compound, symmetry, theory, onset of direct absorption at 1 per μm [eV]
Cs2RbTlCl6, Fm-3m, ML-r²SCAN+rVV10 shifted to the HSE06 gap, 4.2
rhombohedral barium copper tungsten oxide Ba2CuWO6, R-3, ML-r²SCAN shifted to the HSE06 gap, 3.5
rhombohedral Co2CrTi3(VO4)6, R3, ML-r²SCAN+U shifted to the HSE06 gap, 2.0
monoclinic barium radium tungsten oxide Ba2RaWO6, C2/m, ML-r²SCAN shifted to the HSE06 gap, 4.7
tetragonal ordered CaTe0.2Se0.8, I4/m, ML-r²SCAN+rVV10 shifted to the HSE06 gap, 3.6
MnSi2O6, P42/mnm, ML-r²SCAN+U shifted to the HSE06 gap, 3.5
hexagonal sodium strontium bismuth arsenide Na3Sr3Bi2As, P-62m, ML-r²SCAN shifted to the HSE06 gap + SOC, 0.9
monoclinic calcium yttrium aluminum oxide Ca2YAlO5, P21/c, ML-r²SCAN+U shifted to the HSE06 gap, 6.2
C2H2BNF4, P21/m, ML-r²SCAN+rVV10 shifted to the HSE06 gap, 8.0
monoclinic copper nickel tungsten oxide Cu2NiWO6, P21/c, ML-r²SCAN+U shifted to the HSE06 gap, 3.1
SrCa3U2Pd2O13, I41/amd, ML-r²SCAN shifted to the HSE06 gap + SOC, 2.5
Tl21In3Ag8F48, Immm, ML-r²SCAN+U shifted to the HSE06 gap, 3.6